ML-r²SCAN with hybrid band edges gives an a-Ti₀.₈Hf₀.₂O₁.₄₅N₀.₃₆ gate dielectric on InAs (remark: a learned potential made the glass; this method failed a lab check) an electron barrier of 1.76 eV.
ML-r²SCAN with HSE06 band edges predicts that a Sc₃RuC₄ contact on H-terminated diamond(111) (remark: this method failed a lab check) has an electron barrier of 4.55 eV.
ML-r²SCAN with HSE06 band edges gives Ba on ZnO(0001) (remark: this method failed a lab check) an electron barrier of -0.67 eV.
ML-r²SCAN+rVV10 with HSE06 band edges predicts that P4/nmm LaOF(001) on F-43m GaSb(110) has a valence offset (film less substrate) of -3.49 eV.
ML-r2SCAN gives Li₁₁NaCl₁₂ in Pmmm a predicted band gap of 6.70 eV.
ML-r²SCAN+rVV10 gives the interface between Rh(111) and PbWO₄(001) (remark: this method failed a lab check) a work of separation of 0.98 J/m².
ML-r²SCAN+rVV10 with HSE06 band edges predicts that Fm-3m Ar(111) on P-3m1 MgBr2(0001) has a valence offset (film less substrate) of -3.10 eV.
ML-HSE06 + SOC gives the In₀.₂₅Ga₀.₇₅As/Al₀.₂₅Ga₀.₇₅P heterojunction grown on GaP(001) (remark: this method failed a lab check) a hole barrier from the first layer into the second of 0.98 eV.
ML-r²SCAN with HSE06 band edges gives interstitial Te in LiAlTe2 in I-42d (in the growth that favours it most) (remark: further charges may be stable) a formation energy with Fermi level in mid gap of 1.62 eV.
ML-r²SCAN+rVV10 gives non-crystalline Al₄₇O₁₈N₃₅ (remark: a learned potential made the glass) a Young's modulus of 214 GPa.
ML-r²SCAN+rVV10 gives Ba4GeTe2 in Pbam a bulk modulus of 25.7 GPa.
ML-r2SCAN gives a dilute Mn solute in Hf in P63/mmc a heat of solution from its element of 0.42 eV.
ML-r²SCAN+rVV10 with HSE06 band edges gives a Br substitutional on S (Br_S) in platinum disulfide in P-3m1 (growth conditions most conducive to defect formation) (remark: further charges may be stable) a formation energy with Fermi level in mid gap of 1.79 eV.
ML-r2SCAN predicts that HfGa2Cu in I4/mmm has an energy of formation of -0.35 eV/atom.
ML-r²SCAN+rVV10 predicts that Cu₃TaTe₃Se(11-20) in R3m (from the bulk band edges) has an ionization energy of 4.50 eV.
ML-r2SCAN gives a crystalline Zr₃MoN₄ gate electrode on a-HfSiO₄, with 2 O/nm² at the interface (remark: a learned potential made the glass) a unrelaxed work of separation of 2.93 J/m².
ML-HSE06 gives a W substitutional on Nb (W_Nb) in NbSi₄N₇ in F-43m (remark: further charges may be stable) a transition level above valence band (0/-1) of 3.12 eV.
ML-r2SCAN predicts that Ga₈SbAs₇ in C2 (temperature: 300) has a mean lattice thermal conductivity with one isotope of each element at 300 K by the Boltzmann equation in r2SCAN of 25.6 W/(m K).
ML-r2SCAN predicts that cesium metagermanate in P2₁/c has a static permittivity of 9.0.
ML-r2SCAN predicts that Ca₃Al₂N₄(0 1 0) in Pnna has an ionization energy of 2.70 eV.
ML-r2SCAN gives MoW on amorphous HfO2 with 4.5 O/nm² between them (remark: a learned potential made the glass; this method failed a lab check) an effective work function of 4.20 eV.
ML-r2SCAN gives a dilute Cu solute in Sc in P63/mmc a heat of solution from its element of 0.23 eV.
ML-HSE06 gives Na₆YInO₆ in P-1 a predicted band gap of 3.59 eV.
ML-r2SCAN predicts that YPdPtAl in F-43m has a plasma frequency of 6.25 eV.